Surrogate-model predictions

Im-3m Mo(110) on Pm-3m LaZn(100) / ML-estimated r²SCAN+rVV10 / work of separation: 3.56 J/m²
TbAs(100) covered by Ni3Se2(01-12) / ML-estimated r²SCAN+rVV10 / work of separation: 0.78 J/m²
Ir(001) on K-ended KMgF3(001) (cubic perovskite structure) / ML-estimated r²SCAN+rVV10 (remark: this method failed a lab check: a work of adhesion's change between two substrates) / work of separation: 0.42 J/m²
I4/mmm SrGa4(101) on I41/amd Sn(110) / ML-estimated r²SCAN+rVV10 / work of separation: 1.31 J/m²
cubic ZrO2(111) covered by Be(10-10) / ML-estimated r²SCAN+rVV10 (remark: this method failed a lab check: work of separation) / work of separation: 1.02 J/m²
CuBSe2(110) covered by AgScSe2(10-14) / ML-estimated r²SCAN+rVV10 / work of separation: 0.62 J/m²
Pmc21 ScAlN2(110) [wurtzite (10-10)] on Pna21 MgSiN2(100) / ML-estimated r²SCAN+rVV10 / work of separation: 4.09 J/m²
P-4m2 Si3Ge(110) [diamond structure (100)] on I41/a CaZnF4(001) / ML-estimated r²SCAN+rVV10 / work of separation: 1.24 J/m²
Fm-3m Rh2P(111) on P63/mmc Ti(0001) / ML-estimated r²SCAN+rVV10 / work of separation: 4.47 J/m²
I4/m Ti4O5(100) on Pbam Ru5Si3(100) / ML-estimated r²SCAN+rVV10 / work of separation: 3.67 J/m²
WC(11-20) covered by YbIn(100) / ML-estimated r²SCAN+rVV10 / work of separation: 2.68 J/m²
Pm-3m PrB6(111) on P-4m2 AlInP2(100) [zincblende (110)] / ML-estimated r²SCAN+rVV10 (remark: this method failed a lab check: work of separation) / work of separation: 0.99 J/m²
Cmc21 MoP2(010) on R-3c NaNO3(10-14) / ML-estimated r²SCAN+rVV10 (remark: this method failed a lab check: work of separation) / work of separation: 0.27 J/m²
MnPt(101) covered by LaCd(100) / ML-estimated r²SCAN+rVV10 / work of separation: 2.79 J/m²
TiRu(110) covered by Nb(100) / ML-estimated r²SCAN+rVV10 / work of separation: 4.1 J/m²
PrMg(111) covered by Ir(110) / ML-estimated r²SCAN+rVV10 / work of separation: 4.43 J/m²